Calculated results with some random noise added

approximate HSE06 predicts that F substituting for O next to N occupying one O site in monoclinic HfO2 has an energy of the 0/-1 transition above the valence band top of 5.38 eV.

approximate HSE06 predicts that substitutional N on the O sublattice next to a vacant In site in InGaZnO4 in P2/m (an ordered alloy) (remark: N_O–v_In(+2) may not be converged) has a (+2/+1) level measured from the valence band maximum of 2.73 eV.

approximate HSE06 gives F substituting for O paired with an O vacancy in alpha-quartz SiO2 in P3221 (remark: F_O–v_O(+3) may not be converged) a location of ε(+3/+1) above the valence band edge of 1.73 eV.

approximate HSE06 gives the nearest-neighbour pair of substitutional C on the O site and a single Zr atom replacing Al in α-Al2O3 a E(0/-1) − E_VBM of 4.73 eV.